Surrogate-model predictions

{"compound": "zircon, ZrSiO4", "system": "diffusing C interstitials in the +4 charge state", "method": "ML-r2SCAN", "kinetic barrier to long-range diffusion [eV]": 1.96}
{"compound": "AlAs", "space_group": "F-43m", "system": "+3 state of Br_i, zinc-blende", "method": "estimated r2SCAN", "rate-limiting migration barrier [eV]": 1.78}
{"compound": "α-quartz SiO2", "system": "Te in interstitial configuration in charge state +2", "method": "estimated HSE06", "kinetic barrier to long-range diffusion [eV]": 0.63}
{"compound": "Al2O3", "system": "F_int [+1], θ-phase", "method": "ML-r2SCAN", "kinetic barrier to long-range diffusion [eV]": 1.35}
{"compound": "NiSi2", "space_group": "Fm-3m", "system": "sodium hopping via vacancies, fluorite-type, on Ni's site, paired with a vacancy of Ni", "method": "ML-estimated r2SCAN", "kinetic barrier to long-range diffusion [eV]": 3.57}
{"compound": "wurtzite AlN", "system": "Si in interstitial configuration carrying total charge +2", "method": "ML-estimated HSE06", "long-range migration barrier [eV]": 1.14}
{"compound": "HfO2", "space_group": "P21/c", "system": "As_O–V_O complex in charge state +1, monoclinic", "method": "ML-r2SCAN", "migration barrier [eV]": 2.84}
{"compound": "La2O3", "space_group": "P-3m1", "system": "Nb hopping via vacancies, hexagonal, on La's site, paired with a vacancy of La, charge -1", "method": "ML-estimated r2SCAN", "energy barrier for diffusion (excluding formation) [eV]": 2.04}
{"compound": "WSe2", "system": "In_int in the +1 charge state, bulk 2H", "method": "ML-estimated r2SCAN", "migration enthalpy [eV]": 1.51}
{"compound": "ZrO2", "system": "mobile interstitial Te [+2], monoclinic", "method": "surrogate r2SCAN", "activation energy for migration [eV]": 2.5}
{"compound": "3C-SiC", "system": "F interstitial carrying total charge +1", "method": "surrogate r2SCAN", "activation energy for migration [eV]": 2.34}
{"compound": "SiGe", "space_group": "F-43m", "system": "interstitial Se diffusion, ordered zinc-blende, charge 0", "method": "surrogate r2SCAN", "migration barrier [eV]": 1.44}
{"compound": "Ru", "space_group": "P63/mmc", "system": "vacancy-mediated copper diffusion, hcp, on Ru's site, paired with a vacancy of Ru", "method": "ML-estimated r2SCAN", "rate-limiting migration barrier [eV]": 2.08}
{"compound": "C", "space_group": "Fd-3m", "system": "vacancy-mediated As diffusion, diamond-cubic, on C's site, paired with a vacancy of C, charge +1", "method": "ML-predicted r2SCAN", "migration barrier [eV]": 8.75}
{"compound": "BAs", "space_group": "F-43m", "system": "migration of interstitial Ti, zinc-blende, charge +2", "method": "ML-r2SCAN", "migration barrier [eV]": 2.51}
{"compound": "MgO", "space_group": "Fm-3m", "system": "migration of interstitial As, rock-salt, charge +1", "method": "surrogate HSE06", "hopping barrier for long-range diffusion [eV]": 1.17}
{"compound": "GeO2", "space_group": "P42/mnm", "system": "Ca_int^+2, rutile", "method": "surrogate r2SCAN", "rate-limiting migration barrier [eV]": 0.43}
{"compound": "zinc-blende ZnSe", "system": "interstitial As atoms in the -1 charge state", "method": "ML-predicted HSE06", "rate-limiting migration barrier [eV]": 0.78}
{"compound": "wurtzite ZnO", "system": "interstitially diffusing Ar [0]", "method": "estimated HSE06", "migration barrier [eV]": 0.69}
{"compound": "wurtzite GaN", "system": "H interstitial, q = -1", "method": "ML-estimated r2SCAN", "rate-limiting migration barrier [eV]": 1.68}
{"compound": "germanium", "system": "vacancy-assisted Re on Ge sites (with V_Ge) in charge state 0", "method": "ML-r2SCAN", "diffusion barrier [eV]": 1.55}
{"compound": "Y2O3", "system": "Sr_Y + V_Y complex in charge state -4, bixbyite", "method": "estimated HSE06", "migration energy [eV]": 2.69}
{"compound": "InP", "space_group": "F-43m", "system": "interstitial Pt with charge +2, zinc-blende", "method": "surrogate HSE06", "rate-limiting migration barrier [eV]": 1.05}
{"compound": "Si", "space_group": "Fd-3m", "system": "vacancy-mediated tin diffusion, diamond-cubic, on Si's site, paired with a vacancy of Si, charge +2", "method": "ML-estimated HSE06", "hopping barrier for long-range diffusion [eV]": 1.82}